Estimates, from a fitted model

# ML-estimated unit-cell parameter a [Å]; ML-estimated Debye θ [K]; ML-estimated point of fusion [K]; ML-estimated atomic volume [Å^3]
trigonal SnS₀.₇Se₁.₃ [P3̄m1] 3.75 194 920 24.8
tetragonal ZrCuP₂ [P4/nmm] 3.63 425 1600 15.80
cubic ScCo₃ [Pm3̄m] 3.77 364 1500 13.01
tetragonal NdRh₀.₅Co₁.₅Si₂ [I4/mmm] 4.00 417 1900 15.80
cubic LiCuAsPd [Fm3̄m] 6.5 226 1100 13.61
trigonal K₂Sn(PS₃)₂ [P3̄] 8.3 201 830 25.9
hexagonal Ce₁₀Si₈S₃ [P6/mmm] 6.7 303 2100 24.0
trigonal Rh₃Nb₆O₁₁ [P3̄m1] 5.71 441 1800 11.93
EuPd1.88Au0.12Si2 [I4/mmm] 4.29 267 1700 17.72
rhombohedral Co₀.₅₂Pt₂.₄₈Sn₂S₂ [R3̄m] 6.8 232 1200 18.42
rhombohedral NbMoI₆ [R3̄] 8.9 117 770 35.5
tetragonal BaCd₂Bi₂ [I4/mmm] 4.84 151 920 32.3
cubic CaRu₂ [Fd3̄m] 7.1 285 1700 17.84
Co0.03Cu0.01Ni0.97As0.98SeS0.01 [Pa-3] 6.31 316 1100 16.60
hexagonal Ti₄.₇₅₇₆Hf₀.₂₅₀₄Si₂.₃₅₂Al₀.₆₄ [P6₃/mcm] 7.7 524 2100 15.91
hexagonal Ni₂N (dinickel nitride) [P6₃/mmc] 3.70 410 1300 9.46
tetragonal Cr₄CoBi₂ [I4/mcm] 7.9 235 1200 17.18
tetragonal Er₂IrO₂ [I4/mmm] 4.69 300 2300 15.33
tetragonal BaFe₂Cu₁₀ [P4₂/nnm] 7.4 273 1100 14.45
tetragonal LaPS₄ [I4₁/amd] 9.9 269 1400 24.2
NdNb6 [Pm-3m] 4.09 233 1900 19.94
Al2Fe0.6Ni0.4O4 [Fd-3m] 8.3 726 2000 9.53
Ni6Mo6O [Fd-3m] 9.2 458 1700 12.62
NaSb3Se5 [R-3m] 5.32 181 840 27.2
tetragonal Gd(AsRh)₂ [I4/mmm] 4.13 283 1800 17.48
hexagonal AlTaS₂ [P6̄m2] 3.27 366 1800 17.16
Cr3Ru [Pm-3n] 4.57 493 1800 12.63
cubic RhH₃ [Fm3̄m] 4.30 422 750 6.73
hexagonal SrZnPt [P6̄2m] 5.93 212 1300 22.2
cubic MgGaCoRu [F4̄3m] 6.4 400 1300 13.66
hexagonal TiGa₂ [P6/mmm] 4.06 439 1500 15.84
hexagonal ErBRh₄ [P6/mmm] 5.23 345 2000 14.57